In place of calculations or measurements, all entries below give a machine-learned model's estimate of what the named method would yield. Some random noise has been added.

[estimated HSE06] The pair stabilization energy (energy saved by combining two neutral defects into a neutral complex) for Ca substituting for Zn as a nearest neighbour of Zr at a site normally held by Zn in crystalline InGaZnO4, with Ga and Zn ordered in rows is 0.4 eV.
Result for CuAu(101) on rock salt-type TaN(110) with an amount of F equivalent to 1/3 ML where the two meet (remark: not checked against measurements), estimated r2SCAN level, work of separation: about 0.0 J/m2.
According to estimated HSE06, the defect-pair binding energy (all species neutral, positive for attraction) for an interstitial Na atom paired with substitutional Ta on the Ge site at nearest-neighbour distance in SiGe, ordered as zinc blende (the real alloy is random) equals 0.36 eV.
If you need the interfacial segregation energy for S at a site normally held by Si at the plane of contact between amorphous HfO1.22N0.52 and SiGe(001) (remark: an idealized interface; a learned potential made the glass), estimated r2SCAN gives -1.6 eV.
As for Cu(111) on corundum-type Al2O3(11-20) with 5.6 atoms/nm² of Mg between them (remark: this method failed a lab check: a work of adhesion's change between two substrates), the impurity-modified work of separation with estimated r2SCAN+rVV10 comes out at 1.6 J/m².
We report the estimated HSE06 binding energy (separated minus paired, all defects neutral) for Be substituting for Mg and an interstitial Zr atom on neighbouring sites in rock-salt MgO as 4.0 eV.
For an extra Sc atom between lattice sites placed at the AuCu-on-Ge(001) interface (remark: an idealized interface), estimated r2SCAN gives the segregation energy (dopant energy at the best interface site minus that inside the semiconductor) as -2.3 eV.
Here the dopant segregation energy (positive if the dopant prefers the semiconductor interior to every interface site) for a substitutional Zn atom in the interfacial region of CrGe/Si(111) (remark: an idealized interface) is given by estimated r2SCAN as about -1.90 eV.
At the estimated HSE06 level, the interstitial trapping energy for the Cu_i defect trapped by a dopant-vacancy complex of composition B4V in silicon (remark: all defects neutral) is 2.24 eV.
Estimated segregation energy per dopant atom for one Al atom in an interstitial position placed at the amorphous Zr0.6Tm0.4O1.54N0.17-on-Si(001) interface (remark: an idealized interface; a learned potential made the glass) (estimated r2SCAN): -7.2 eV.
Checked the estimated HSE06 binding energy of the added interstitial for the B interstitial added to the vacancy-centred PV cluster in Ge (Fd-3m) (remark: all defects neutral) and got about 5.3 eV.
Applied to a single O interstitial attached to a single Si4V defect in germanium (remark: all defects neutral), estimated HSE06 gives the interstitial-to-cluster binding energy as 2.9 eV.
Next is substitutional In adjacent to Cu substituting for Si in silicon (remark: all defects neutral), where estimated HSE06 puts the pair binding energy at 0.7 eV.
Q: What is the estimated HSE06 pair binding energy (neutral charge states, negative if unbound) for substitutional F on the O site immediately neighbouring Sc at an interstitial site in ZnO? A: -0.4 eV.
The best-site segregation energy (interface minus semiconductor interior) for a single Co interstitial at the Zr5Si3 (Mn5Si3 type)/Si(111) interface (remark: an idealized interface), according to estimated r2SCAN, is -2.5 eV.
